The numbers that follow are not calculations or measurements: all are machine-learned estimates of what the specified method would give. Some random noise has been added.

Based on ML-estimated HSE06, the neutral-pair binding energy for a single S interstitial directly beside a single Ti interstitial in ZrO2 (P21/c) is estimated at 4.3 eV.
Next is a defect pair in Ge with Ru on the Ge sublattice next to interstitial vanadium, where ML-estimated HSE06 puts the pair binding energy (neutral charge states, negative if unbound) at about 2.0 eV.
The table lists the ML-estimated HSE06 total binding energy for a vacancy whose nearest neighbours include one Si and three P in Ge (Fd-3m) (remark: all defects neutral) as 4.13 eV.
Here the segregation energy per dopant atom for a single W interstitial at the junction of CoSi (FeSi type) and Si(110) (remark: an idealized interface) is given by ML-estimated r2SCAN as -3.9 eV.
Modelling the defect in Si (Fd-3m) made by adding an extra Li atom between lattice sites to a vacancy decorated with three C on adjacent substitutional sites with ML-estimated HSE06, one finds that the interstitial trapping energy (energy before capture minus energy after, neutral charge states throughout) is 2.83 eV.
Entry for an empty O lattice site and Si at a site normally held by Be side by side in wurtzite BeO (remark: all defects neutral): ML-estimated HSE06 pairwise binding energy = about 0.7 eV.
The ML-estimated r2SCAN number for the segregation energy of the Nb_i defect in the interfacial region of ZrGe2/Si(001) (remark: an idealized interface) is -1.9 eV.
The ML-estimated r2SCAN number for the interfacial dopant segregation energy of interstitial Au at the junction of ScNi and Si(001) (remark: an idealized interface) is -3.67 eV.
